Neural-network predictions for possibly hypothetical materials (not calculations).

crystal, symmetry, method, result
AlInAs2(100) [zincblende (110)] with an YB2(11-20) overlayer, -, ML-r2SCAN+rVV10, shortest interfacial contact distance 2.05 Å
CsMg4NaSb4Tl2, "P-1, #2", ML-r2SCAN with spin–orbit coupling, conduction band spin splitting parameter αc 0.0000 eV Å